Estimated by a model fitted to DFT

Q: What does ML-estimated HSE06 give for a defect pair of a K substitutional on Zr and a Na substitutional on Zr in monoclinic ZrHfO$_4$ (space group No. 7) (an ordered alloy) (remark: shallow levels aren't counted)?
A: The (1+/0) donor level above the valence band is 0.73 eV.

Q: What does ML-predicted r²SCAN give for B-vacancy-assisted migration of B-site Sr in zinc blende BN (-4 charge state)?
A: The migration barrier is 3.55 eV.

Task: estimate the estimated HSE06 result for a defect pair of substitutional Ag and substitutional Zn in Si-I.
Answer: association energy ($\mathrm{Ag_{Si}}^{•}$ + $\mathrm{Zn_{Si}}^{×}$ → ($\mathrm{Ag_{Si}}$-$\mathrm{Zn_{Si}}$)$^{•}$, isolated defects minus complex) 1.73 eV

Task: estimate the ML-predicted HSE06 result for $\mathrm{Re_{i}}$ diffusion in zinc blende GaP (neutral).
Answer: migration barrier 1 eV

Q: What does surrogate HSE06 give for a defect pair of a B substitutional on Si and a Na substitutional on Si in tetragonal HfSiO$_4$ (space group No. 141) (remark: shallow levels aren't counted)?
A: The (3-/4-) transition level above the valence band is 3.36 eV.

Task: estimate the estimated HSE06 result for a defect pair of an O-site vacancy and Li at an interstitial site in wurtzite ZnO (space group No. 186).
Answer: association energy (Fermi level at the conduction band minimum, isolated defects minus complex) 0.1 eV

Q: What does estimated HSE06 give for B on Hf's site next to Sc on Hf's site in monoclinic HfO2 (space group P21/c) (remark: shallow levels aren't counted)?
A: The (2-/3-) triple acceptor level below the conduction band is 0.29 eV.

Q: What does estimated HSE06 give for Ge on Al's site next to interstitial Co in θ-Al2O3 (space group C2/m) (remark: shallow levels aren't counted)?
A: The (2+/0) transition level above the valence band is 4.3 eV.

Task: estimate the ML-predicted HSE06 result for a defect pair of a B substitutional on Si and a C substitutional on Si in β-Si$_3$N$_4$ (space group No. 176).
Answer: association energy ($\mathrm{B_{Si}}$′ + $\mathrm{C_{Si}}^{×}$ → ($\mathrm{B_{Si}}$-$\mathrm{C_{Si}}$)′, isolated defects minus complex) 0.07 eV

Task: estimate the ML-estimated HSE06 result for a defect pair of a Ge substitutional on C and a P substitutional on C in 4H-SiC.
Answer: association energy ($\mathrm{Ge_{C}}^{×}$ + $\mathrm{P_{C}}^{•}$ → ($\mathrm{Ge_{C}}$-$\mathrm{P_{C}}$)$^{•}$, isolated defects minus complex) -0.13 eV

Task: estimate the estimated HSE06 result for a defect pair of a S substitutional on O and a native O interstitial in bixbyite In$_2$O$_3$ (space group No. 206) (remark: shallow levels aren't counted).
Answer: (5+/2+) transition level below the conduction band 1.69 eV

Task: estimate the surrogate r²SCAN result for $\mathrm{Nb_{i}}$ diffusion in ordered crystalline ZnGaInO$_4$ (+2 charge state).
Answer: migration barrier 1.17 eV

Task: estimate the ML-estimated HSE06 result for interstitial Co next to interstitial H in cubic Y2O3 (space group Ia-3) (remark: shallow levels aren't counted).
Answer: (2+/0) transition level above the valence band 3.14 eV

Q: What does ML-predicted r²SCAN give for Zr-vacancy-assisted migration of Zr-site Ba in monoclinic ZrO$_2$ (-6 charge state)?
A: The migration barrier is 2.97 eV.

Task: estimate the ML-estimated HSE06 result for Cr migration by the interstitial mechanism in CaF2 (space group Fm-3m) (fluorite-type, charge 0).
Answer: migration barrier 1.26 eV

Q: What does surrogate r²SCAN give for $\mathrm{Re_{i}}$ diffusion in tetragonal TiSrO$_3$ (+3 charge state)?
A: The migration barrier is 2.02 eV.